ML-r2SCAN gives Ba6Sr4Ca2Ga3 (Cmce) a shear modulus μ of 8.1 GPa.

ML-r2SCAN gives Cr3Mn3C (Fd-3m) a shear modulus μ of 110 GPa.

ML-r2SCAN predicts that SnVS3 (P21/c) has a shear modulus μ of 16.6 GPa.

ML-r2SCAN gives Hf12ZrN7 (R-3) a shear modulus μ of 95 GPa.

ML-r2SCAN gives TbPt2Ti (Pnma) a shear modulus μ of 42.2 GPa.

ML-r2SCAN+rVV10 gives BiInS3 (Ama2) a shear modulus μ of 16.7 GPa.

ML-r2SCAN+U+rVV10 predicts that MnV5Cl12 (P-3m1) has a shear modulus μ of 14.2 GPa.

ML-r2SCAN gives ClY5Zr2 (Immm) a shear modulus μ of 28.9 GPa.